Surrogate-model predictions

crystal	method	remark	work of separation [J/m²]
ZrN(100) (Fm$\bar{3}$m) on Na$_{2}$S(111) (Fm$\bar{3}$m)	ML-r2SCAN+rVV10	this method failed a lab check: work of separation	0.48